Machine-learning estimates, not calculations

Mn on Hf's site next to interstitial Li in HfZrO4 [Pc] (an ordered alloy) was studied in ML-estimated hybrid DFT (HSE06), where its binding energy of the complex (energy released on pairing) for EF at the CBM equals 0.62 eV.
Within surrogate hybrid DFT (HSE06), a nearest-neighbor Se_O–Ge_Zr pair in monoclinic O2Zr is found to have a binding energy of the complex (energy released on pairing) for EF at the CBM of 0.65 eV.
A nearest-neighbor Mo_Ga–Cl_O pair in monoclinic Ga2O3 was studied in ML-predicted hybrid DFT (HSE06), where its binding energy of the complex (energy released on pairing) for Cl_O⁺ + Mo_Ga³⁺ ⇌ (Cl_O–Mo_Ga)⁴⁺ equals -1.36 eV.
Within estimated hybrid DFT (HSE06), a nearest-neighbor O_P–F_P pair in zinc-blende InP is found to have a binding energy of the complex (energy released on pairing) for EF at the VBM of -0.13 eV.
A nearest-neighbor Ni_i–N_B pair in h-BN was studied in ML-hybrid DFT (HSE06), where its binding energy of the complex (energy released on pairing) for N_B⁻ + Ni_i⁻ ⇌ (N_B–Ni_i)²⁻ equals 2.63 eV.
A nearest-neighbor Zr_Al–Zn_Al pair in theta-Al2O3 was studied in ML-predicted hybrid DFT (HSE06), where its binding energy of the complex (energy released on pairing) for Zn_Al⁻ + Zr_Al⁰ ⇌ (Zn_Al–Zr_Al)⁻ equals 0.19 eV.
Within ML-hybrid DFT (HSE06), As on Si's site next to interstitial vanadium (V, which isn't a vacancy) in diamond cubic Si [Fd-3m] is found to have a binding energy of the complex (energy released on pairing) for As_Si⁺ + vanadium_i⁺ ⇌ (As_Si–vanadium_i)²⁺ of -0.27 eV.
A vacancy of O next to interstitial Cu in monoclinic HfO2 [P21/c] was studied in ML-estimated hybrid DFT (HSE06), where its binding energy of the complex (energy released on pairing) for neutral pair from neutral constituents equals 1.71 eV.
A nearest-neighbor Ge_Si–Cl_O pair in O4SiZr [I4_1/amd] was studied in ML-hybrid DFT (HSE06), where its binding energy of the complex (energy released on pairing) for neutral pair from neutral constituents equals 0.97 eV.
Within ML-predicted hybrid DFT (HSE06), C on N's site next to interstitial Fe in wurtzite GaN [P63mc] is found to have a binding energy of the complex (energy released on pairing) for EF at the CBM of 0.43 eV.
Sb on Ge's site next to interstitial Co in diamond-cubic Ge [Fd-3m] was studied in estimated hybrid DFT (HSE06), where its binding energy of the complex (energy released on pairing) for EF at the VBM equals -0.35 eV.
A nearest-neighbor Si_Zn–Cd_Zn pair in zinc-blende SeZn [F-43m] was studied in surrogate hybrid DFT (HSE06), where its binding energy of the complex (energy released on pairing) for Cd_Zn⁰ + Si_Zn²⁺ ⇌ (Cd_Zn–Si_Zn)²⁺ equals 0.15 eV.
A nearest-neighbor Ge_Cd–B_Cd pair in zinc-blende CdTe was studied in ML-predicted hybrid DFT (HSE06), where its binding energy of the complex (energy released on pairing) for B_Cd⁺ + Ge_Cd⁰ ⇌ (B_Cd–Ge_Cd)⁺ equals 0.25 eV.
Within ML-estimated hybrid DFT (HSE06), interstitial C next to interstitial Li in 2H-MoS2 [P63/mmc] is found to have a binding energy of the complex (energy released on pairing) for C_i⁰ + Li_i⁺ ⇌ (C_i–Li_i)⁺ of 0.51 eV.
B on Zn's site next to Sn on Zn's site in InGaZnO4 [P2/m] (an ordered alloy) was studied in ML-estimated hybrid DFT (HSE06), where its binding energy of the complex (energy released on pairing) for B_Zn⁺ + Sn_Zn²⁺ ⇌ (B_Zn–Sn_Zn)³⁺ equals -0.38 eV.
Within ML-predicted hybrid DFT (HSE06), Mo on Ga's site next to Si on As's site in zinc-blende GaAs [F-43m] is found to have a binding energy of the complex (energy released on pairing) for Mo_Ga²⁺ + Si_As⁻ ⇌ (Mo_Ga–Si_As)⁺ of 0.85 eV.